Predictions of a model fitted to DFT for known or invented materials (not first-principles results)

According to an ML model of a dielectric-dependent hybrid with spin–orbit coupling, BiScO3/Ba0.5Pb0.5HfO3 on SrSnO3(001) (remark: this method failed a lab check) has a conduction band offset of Ba0.5Pb0.5HfO3 with respect to BiScO3 of 0.41 eV.
At the ML-r2SCAN+rVV10 level, non-crystalline 82TiO2–14HfO2–4ZrO2 (mol%) (remark: a learned potential made the glass) shows an energy of formation from the elements of -3.38 eV/atom.
At the ML-r2SCAN+U level, Mo2P2O11 (#8) shows a shear modulus of 32.4 GPa.
At the ML-r2SCAN level, the Co-Sn-Rh-Au compound Co4Sn12Rh2Au3 (#191) shows a predicted bandgap energy of 0.00 eV.